Estimated by a model fitted to DFT

HfO2 (space group Pca21), Li on Hf's site next to N on O's site by ML-estimated HSE06 → Eb for Li_Hf^0 + N_O^4+ -> (Li_Hf–N_O)^4+ (positive means attraction) 4.53 eV
β-Ga2O3, potassium substitutional on gallium next to a magnesium substitutional on gallium by estimated HSE06 → Eb for K_Ga^1- + Mg_Ga^1- -> (K_Ga–Mg_Ga)^2- (positive means attraction) -0.06 eV
h-BN, scandium substitutional on boron next to a manganese interstitial by ML-predicted HSE06 → Eb for Fermi level at the valence band maximum (positive means attraction) 0.8 eV
zinc-blende InP (space group F-43m), fluorine interstitial next to a lithium interstitial by ML-estimated HSE06 → Eb for neutral defects (positive means attraction) 1.68 eV
rutile TiO2, phosphorus substitutional on oxygen next to a tungsten substitutional on titanium by ML-HSE06 → Eb for neutral defects (positive means attraction) 1.78 eV
Si-I, palladium at a substitutional site next to a vanadium interstitial by ML-estimated HSE06 → Eb for Pd_Si^1- + vanadium_i^1+ -> (Pd_Si–vanadium_i)^0 (positive means attraction) 1.47 eV
α-Al2O3 (space group R-3c), P on Al's site next to Si on Al's site by estimated HSE06 → Eb for neutral defects (positive means attraction) 2.24 eV
fluorite CaF2, strontium substitutional on calcium next to a manganese interstitial by ML-HSE06 → Eb for neutral defects (positive means attraction) 0.19 eV
wurtzite GaN, hafnium substitutional on gallium next to a zirconium substitutional on gallium by estimated HSE06 → Eb for Hf_Ga^1+ + Zr_Ga^1+ + e⁻ -> (Hf_Ga–Zr_Ga)^1+ (positive means attraction) -0.19 eV
diamond-cubic Ge, indium at a substitutional site next to oxygen at a substitutional site by ML-estimated HSE06 → Eb for Fermi level at the conduction band minimum (positive means attraction) 1.04 eV
4H-SiC, sulfur substitutional on silicon next to an oxygen interstitial by ML-estimated HSE06 → Eb for neutral defects (positive means attraction) 2.47 eV
bixbyite In2O3, silicon substitutional on indium next to a nitrogen interstitial by ML-HSE06 → Eb for Si_In^1+ + N_i^1+ -> (Si_In–N_i)^2+ (positive means attraction) 0.85 eV
diamond (C), nickel interstitial next to an oxygen interstitial by ML-estimated HSE06 → Eb for Ni_i^1- + O_i^0 -> (Ni_i–O_i)^1- (positive means attraction) 2.34 eV
α-quartz GeO2 (space group P3121), Al on Ge's site next to Ti on Ge's site by estimated HSE06 → Eb for Al_Ge^1+ + Ti_Ge^0 -> (Al_Ge–Ti_Ge)^1+ (positive means attraction) 0.34 eV
wurtzite BeO (space group P63mc), Li on Be's site next to a vacancy of Be by surrogate HSE06 → Eb for Li_Be^1- + V_Be^2- -> (Li_Be–V_Be)^3- (positive means attraction) -1.16 eV
beta-Si3N4, carbon substitutional on silicon next to a tin substitutional on silicon by surrogate HSE06 → Eb for Fermi level at the valence band maximum (positive means attraction) 0.6 eV
zinc-blende SiGe (space group F-43m), interstitial Na next to interstitial O, an ordered alloy by estimated HSE06 → Eb for Na_i^1+ + O_i^0 -> (Na_i–O_i)^1+ (positive means attraction) 0.33 eV
zincite (ZnO), magnesium substitutional on zinc next to a chromium interstitial by surrogate HSE06 → Eb for Fermi level at the valence band maximum (positive means attraction) -0.02 eV
molybdenite (MoS2) (space group P63/mmc), carbon interstitial next to a hydrogen interstitial by ML-estimated HSE06 → Eb for C_i^0 + H_i^1+ -> (C_i–H_i)^1+ (positive means attraction) 2.05 eV
wurtzite AlN (space group P63mc), calcium substitutional on aluminum next to a phosphorus substitutional on aluminum by surrogate HSE06 → Eb for Ca_Al^1- + P_Al^2- -> (Ca_Al–P_Al)^3- (positive means attraction) -0.36 eV
monoclinic ZrO2, aluminum substitutional on zirconium next to a chromium interstitial by surrogate HSE06 → Eb for neutral defects (positive means attraction) 4.04 eV
zinc-blende GaSb (space group F-43m), nitrogen interstitial next to a nickel interstitial by surrogate HSE06 → Eb for neutral defects (positive means attraction) 0.43 eV
rhombohedral perovskite LaAlO3, hafnium substitutional on aluminum next to a scandium substitutional on aluminum by ML-predicted HSE06 → Eb for neutral defects (positive means attraction) 0.07 eV
zinc-blende CdTe, aluminum substitutional on cadmium next to a sodium interstitial by ML-predicted HSE06 → Eb for neutral defects (positive means attraction) -0.33 eV